Neural-network predictions for known or invented materials (not first-principles results)

When the (110) surface of MnNb2O6 (Pbcn) (from the bulk band edges) is calculated with ML-r²SCAN+U, the ionization potential is 6.14 eV.

We ran ML-HSE06 hybrid DFT on the (010) surface plane of Ca3AlN3 (Cmcm, #63) (from the bulk band edges) and found that its ionization potential is 3.08 eV.

When the (110) surface plane of Ca2PtN2 (Immm, #71) (from the bulk band edges) is calculated with ML-HSE06 hybrid DFT, the ionization potential is 3.78 eV.

When the (010) surface of Li2SO4 (Fddd) (from the bulk band edges) is calculated with ML-HSE06 hybrid DFT, the ionization potential is 8.76 eV.

We ran ML-r²SCAN+U on the (0001) surface plane of Hg5Pt5Br12F18 (R-3, #148) (from the bulk band edges) and found that its ionization potential is 7.70 eV.

We ran ML-r2SCAN meta-GGA on the (010) surface plane of Ni3(LaO3)(PO4) (Cm, #8) (from the bulk band edges) and found that its ionization potential is 5.72 eV.

When the (310) surface plane of Be2B2O5 (Pbcn, #60) (from the bulk band edges) is calculated with ML-HSE06 hybrid DFT, the ionization potential is 8.99 eV.

When the (102) surface plane of Cs4H2S (I-42d, #122) (from the bulk band edges) is calculated with ML-HSE06 hybrid DFT, the ionization potential is 3.45 eV.

When the (001) surface plane of KGdSnO4 (P-42_1m, #113) (from the bulk band edges) is calculated with ML-r2SCAN meta-GGA, the ionization potential is 3.83 eV.

When the (10-1) surface plane of NbVO4 (C2/m, #12) (from the bulk band edges) is calculated with ML-r²SCAN+U, the ionization potential is 5.35 eV.

We ran ML-r2SCAN meta-GGA on the (01-11) surface plane of ordered MgTe0.2Se0.8 (P3m1, #156) (from the bulk band edges) and found that its ionization potential is 5.34 eV.

When the (10-10) surface of Cs2TcBr6 (P-3m1) (from the bulk band edges) is calculated with ML-r2SCAN meta-GGA, the ionization potential is 5.83 eV.